Estimates, from a fitted model

The reference value for the ML-estimated zero-frequency dielectric constant of Tl2O2.9S0.1 is 11.1.
The reference value for the ML-estimated zero-frequency dielectric constant of CaZrGe2S7 (space group C2, no. 5) is 16.5.